Cl1 Ga1 Te1 in #58, Sb$_{Te}$ by ML-DD-RSH-CAM (remark: further charges may be stable) => transition level above valence band (0/-1) 1.42 eV
Br1 O4 Y3 in #63, Zn$_{Y}$ by ML-r2SCAN with HSE06 band edges (remark: further charges may be stable) => transition level above valence band (0/-1) 1.36 eV